Estimates, from a fitted model

The ML-estimated room-temperature thermal conductivity of Rb<sub>2</sub>TiTeO<sub>6</sub> is roughly 1.40 W m⁻¹ K⁻¹.